Within ML-r²SCAN+D3, a-As-Se-Ga (41 at.% Se and 10 at.% Ga, balance As) (remark: a learned potential made the glass) is found to have a formation energy per atom (ΔEf) of -0.10 eV atom⁻¹. rhombohedral KAgScInO₄ in R3m, rhombohedral was studied in ML-DFT-HSE06, where its estimated VBM–CBM gap equals 3.03 eV. calcium fluoride (111) grown on MgAl₂C₂ (0001) was studied in ML-r²SCAN+rVV10 with HSE06 band edges, where its valence band lineup (film measured from the substrate) equals -6.65 eV. Within an ML model of a dielectric-dependent hybrid+SOC, the junction between yttrium orthoaluminate and BaTi₀.₇₅Hf₀.₂₅O₃, strained to BiAlO₃ (001) (remark: this method failed a lab check) is found to have a conduction band lineup (second layer measured from the first layer) of -3.36 eV.